Neural-network predictions for materials that may not exist.

Q: What does ML-HSE06 give for a BaSnF6(110) slab (space group Fm-3m) (from the bulk band edges)?
A: The IP is 11.0 eV.

Task: estimate the ML-r2SCAN+rVV10 result for a K3AsS4(010) slab (space group Pnma) (from the bulk band edges).
Answer: IP 4.3 eV